Estimated by a model fitted to DFT

{"formula": "Pmmn RuB2(100) on Immm RbO(001)", "xc": "ML-predicted r2SCAN+rVV10", "remark": "this method failed a lab check: work of separation", "work of separation [J/m²]": 0.45}
{"formula": "Fm3̄m YH₂(111) on a R3̄m CuRhO₂(101̄4) substrate", "xc": "ML-predicted r2SCAN+rVV10", "remark": "this method failed a lab check: work of separation", "work of separation [J/m²]": 3.8}